Machine-learning estimates, not calculations

{"compound": "bixbyite In2O3", "system": "Al_In-Li_In complex", "method": "estimated HSE06", "reaction energy gain for Al_In(0) + Li_In(-1) → Al_In–Li_In(-1) [eV]": 0.28}
{"compound": "α-Al2O3", "system": "substitutional K on the Al sublattice next to Zr at an Al site", "method": "surrogate HSE06", "binding energy (positive if they attract) (K_Al(+2) + Zr_Al(+1) → K_Al–Zr_Al(+3)) [eV]": -0.18}
{"compound": "4H-SiC", "system": "Be at a Si site next to an extra, interstitial N atom", "method": "ML-HSE06", "association energy for Be_Si(-1) + N_i(+1) → Be_Si–N_i(0) [eV]": 2.85}
{"compound": "tetragonal rutile tin dioxide", "system": "interstitial H next to interstitial vanadium", "method": "surrogate HSE06 hybrid DFT", "E_bind (EF at the VBM, positive means attraction) [eV]": -0.87}
{"compound": "β-Ga2O3", "system": "Mo_Ga substitution next to phosphorus on the gallium site", "method": "estimated HSE06", "Fermi-level-dependent binding energy at the host's own trapped hole's level [eV]": -1.65}
{"compound": "wurtzite AlN", "space_group": "P63mc", "system": "As on N's site next to Te on N's site", "method": "ML-HSE06", "binding energy (positive if they attract) (As_N(0) + Te_N(-1) → As_N–Te_N(-1)) [eV]": 0.44}
{"compound": "zinc-blende ZnTe", "system": "substitutional Ga on the Zn site and one P atom in place of a host Te atom on neighbouring sites", "method": "estimated HSE06", "complex binding energy for total charge 0 [eV]": 0.64}
{"compound": "beta-Si3N4", "system": "single N vacancy and a vacancy left by a missing Si atom side by side", "method": "ML-predicted HSE06", "binding energy for v_N(+1) + v_Si(0) + h⁺ → v_N–v_Si(+2) [eV]": 3.88}